Properties predicted by machine learning for possibly hypothetical materials:

crystal  space group  functional  remark  result
NbTe4 (110) covered by CaCN2 (01-12), lattice match 2  -  ML-r2SCAN+rVV10  this method failed a lab check  work of interfacial separation 0.29 J/m²
TiMn3Co4(111) surface  Im-3m, #229  ML-r²SCAN  -  E_ad of H using r²SCAN -0.84 eV